Rough figures, taken from calculations and perturbed at random

Within approximate DFT-r2SCAN, Li_i migration in orthorhombic Si2N2O (Cmc21) (+1 charge state) is found to have a migration barrier E_m in the [0 0 1] direction of 0.36 eV.
Within approximate DFT-r2SCAN, Co_i migration in cuprite Cu2O (Pn-3m) (+1 charge state, unpaired electrons: 2) (remark: The search reached its limit of time before it had tried every likely hop, so a lower path is likelier than usual) is found to have a migration barrier in all three dimensions of 0.98 eV.
Within approximate DFT-r2SCAN, C_i migration in β-Si3N4 (P63/m) (-2 charge state) is found to have a migration barrier E_m in the [0 0 1] direction of 1.88 eV.
Ag migration by the interstitial mechanism in LiTaO3 (R3c) (rhombohedral, charge +2, unpaired electrons: 1) was studied in approximate DFT-r2SCAN, where its E_m in the (0 0 1) plane equals 1.58 eV.
Within approximate DFT-r2SCAN, H migration by the interstitial mechanism in Ge (Fd-3m) (diamond-cubic, charge -1) is found to have a migration barrier in all three dimensions of 0.45 eV.
Cu migration by the interstitial mechanism in HfZrO4 (Pc) (ordered ferroelectric, charge +1) was studied in approximate DFT-r2SCAN, where its migration barrier E_m in the [1 0 0] direction equals 0.77 eV.
In_i migration in zircon-type HfSiO4 (I41/amd) (+3 charge state) was studied in approximate DFT-r2SCAN, where its migration barrier E_m in the [0 0 1] direction equals 0.5 eV.
S_i migration in β-Ga2O3 (C2/m) (neutral) was studied in approximate DFT-r2SCAN, where its migration barrier E_m in the [0 1 0] direction equals 0.66 eV.
Within approximate DFT-r2SCAN, Si_i migration in zinc-blende ZnSe (F-43m) (+2 charge state) is found to have a migration barrier in all three dimensions of 0.1 eV.
Mg-vacancy-assisted migration of Mg-site Ni in rock-salt MgO (Fm-3m) (-2 charge state, unpaired electrons: 2) was studied in approximate DFT-HSE06, where its migration barrier in all three dimensions equals 1.91 eV.
Cr_i migration in diamond-cubic Si (Fd-3m) (+1 charge state, unpaired electrons: 5) was studied in approximate DFT-r2SCAN, where its migration barrier in all three dimensions equals 0.88 eV.
Within approximate DFT-r2SCAN, Ga migration by the interstitial mechanism in YF3 (Pnma) (orthorhombic, charge +1) is found to have a migration barrier E_m in the [0 1 0] direction of 0.72 eV.